Estimates, from a fitted model

# ML-estimated forbidden gap [eV]; ML-estimated thermal conductivity [W/(m K)]; ML-estimated compression modulus [GPa]; ML-estimated formation enthalpy [eV/atom]; ML-estimated low-frequency dielectric constant
Hf2N2O 2.9 9.7 210 -2.5 19.6
CsIn2LiSe4 2.5 1.11 25 -1.0 8.9
As2O6Sn 4.1 5.2 48 -1.6 10.7
Hg2Os1.3Re0.7O7 1.4 1.85 69 -1.1 18.0
Sn0.5Ge0.5Bi2Te4 0.20 0.63 36 -0.24 247
Cr0.99Mn0.01NbO4 2.4 3.46 180 -2.7 17.7
CuGa0.98Sn0.02S2 2.4 5.3 90 -0.74 9.2
In2FeS3.73Se0.27 1.4 2.08 54 -0.69 13.5
BiBrO4SbY 2.2 1.54 73 -2.2 24.1
Al4Cu2Te7 2.1 4.32 44 -0.52 9.5
Br2Ru0.5C1.5O4 2.1 2.55 11 -0.79 4.63
Li1.6Na0.4W2O7 3.9 1.84 59 -2.3 11.0
GeSe0.9O0.1 1.2 1.12 34 -0.34 21.0
BiCsS6Sn2 1.9 0.64 25 -0.66 22.2
BaOCo0.15Ni0.85S3 1.2 1.50 42 -1.3 10.9
Ag4S3 1.1 1.22 54 -0.11 14.6